* tetragonal Ca₂LaZn₃ [#123]: ML-DFT (r2SCAN) Drude plasma frequency 4.19 eV